Machine-learning estimates, not calculations

[ML-estimated HSE06 hybrid DFT] HfO2 in Pca21, Br on O's site next to interstitial C: binding energy (positive if they attract) (Br_O(+1) + C_i(0) → Br_O–C_i(+1)) = 0.33 eV